Predictions of a model fitted to DFT for real and hypothetical materials:

ML-r²SCAN run on amorphous Ni79Si7Cu14 (remark: a learned potential made the glass; the modulus is about 15% above a fully relaxed glass's) finished: Young's modulus = 121 GPa
an ML model of a dielectric-dependent hybrid + spin-orbit coupling run on Ca0.5Sr0.5HfO3/KNbO3 heterojunction (substrate: SrHfO3(001)) (remark: this method failed a lab check) finished: band offset VBM(first layer) − VBM(second layer) = -0.73 eV
ML-r²SCAN run on amorphous SiO2/HfO2 with an oxide layer of Pm, at 10.9×10¹⁴ cations/cm² (remark: a learned potential made the glass; this method failed a lab check; the HfO2 is largely crystalline) finished: threshold voltage shift = -0.546 V
ML-r²SCAN run on orthorhombic CaPdCd2 (space group Pnma) finished: bare plasma frequency ω_pl = 4.00 eV